Surrogate-model predictions

We ran ML-estimated hybrid DFT (HSE06) on a defect pair of substitutional C on the O site and substitutional Y on the Si site (C_O–Y_Si) in hafnium orthosilicate (I41/amd) and found that its binding energy (positive if they attract) (C_O(+4) + Y_Si(-1) → C_O–Y_Si(+3)) is 3.6 eV. When a defect pair of C in an interstitial position and Cu in an interstitial position (C_i–Cu_i) in diamond cubic elemental silicon is calculated with ML-predicted hybrid DFT (HSE06), the binding energy (positive if they attract) (Fermi level at the conduction band's bottom) is 1.61 eV. When F on O's site next to Zr on Ga's site in beta-Ga2O3 (C2/m) is calculated with estimated hybrid DFT (HSE06), the binding energy (positive if they attract) (between neutral defects) is -0.62 eV. When a defect pair of substitutional Bi on the Si site and substitutional P on the C site (Bi_Si–P_C) in 4H-carborundum is calculated with ML-predicted hybrid DFT (HSE06), the binding energy (positive if they attract) (Bi_Si(+1) + P_C(+1) → Bi_Si–P_C(+2)) is -0.66 eV. We ran ML-estimated hybrid DFT (HSE06) on a defect pair of substitutional In on the Ga site and K in an interstitial position (In_Ga–K_i) in zinc blende gallium(III) phosphide (F-43m) and found that its binding energy (positive if they attract) (In_Ga(0) + K_i(+1) → In_Ga–K_i(+1)) is 0.08 eV. We ran ML-hybrid DFT (HSE06) on a vacancy of Hf next to interstitial N in monoclinic HfO2 (P21/c) and found that its binding energy (positive if they attract) (between neutral defects) is 4.99 eV. When a defect pair of substitutional F on the O site and substitutional S on the O site (F_O–S_O) in antiferrodistortive strontium titanium oxide is calculated with estimated hybrid DFT (HSE06), the binding energy (positive if they attract) (F_O(+1) + S_O(0) → F_O–S_O(+1)) is 0 eV. When a defect pair of substitutional As on the N site and substitutional Cd on the Al site (As_N–Cd_Al) in wurtzite aluminium nitride is calculated with ML-estimated hybrid DFT (HSE06), the binding energy (positive if they attract) (As_N(+3) + Cd_Al(0) → As_N–Cd_Al(+3)) is 2.36 eV. We ran estimated hybrid DFT (HSE06) on S on O's site next to interstitial Li in rutile SnO2 (P42/mnm) and found that its binding energy (positive if they attract) (between neutral defects) is 0.1 eV. When a defect pair of substitutional Y on the Al site and Cr in an interstitial position (Y_Al–Cr_i) in alpha-aluminium oxide is calculated with estimated hybrid DFT (HSE06), the binding energy (positive if they attract) (Y_Al(0) + Cr_i(-1) + e⁻ → Y_Al–Cr_i(-2)) is 0.7 eV. When a defect pair of substitutional Mo on the In site and the O vacancy (Mo_In–V_O) in c-indium sesquioxide is calculated with ML-predicted hybrid DFT (HSE06), the binding energy (positive if they attract) (Mo_In(+1) + v_O(+1) → Mo_In–v_O(+2)) is -0.07 eV. When Cl on Ge's site next to Sb on Ge's site in diamond-cubic Ge (Fd-3m) is calculated with ML-estimated hybrid DFT (HSE06), the binding energy (positive if they attract) (Fermi level at mid-gap) is 0.7 eV. When a defect pair of substitutional C on the O site and substitutional W on the Zr site (C_O–W_Zr) in monoclinic zirconium oxide (P21/c) is calculated with estimated hybrid DFT (HSE06), the binding energy (positive if they attract) (C_O(+6) + W_Zr(+2) → C_O–W_Zr(+8)) is -1.92 eV. We ran ML-estimated hybrid DFT (HSE06) on a defect pair of substitutional N on the As site and substitutional Ti on the Ga site (N_As–Ti_Ga) in zinc blende gallium(III) arsenide and found that its binding energy (positive if they attract) (Fermi level at mid-gap) is 0.32 eV. When a defect pair of substitutional F on the O site and substitutional Ti on the Zr site (F_O–Ti_Zr) in ordered Hf0.5Zr0.5O2 (Pc) (ordered alloy) is calculated with ML-hybrid DFT (HSE06), the binding energy (positive if they attract) (between neutral defects) is 1.93 eV. We ran ML-estimated hybrid DFT (HSE06) on a defect pair of substitutional Li on the Zn site and substitutional Y on the In site (Li_Zn–Y_In) in indium gallium zinc oxide (P2/m) (ordered alloy) and found that its binding energy (positive if they attract) (Fermi level at mid-gap) is 0.05 eV.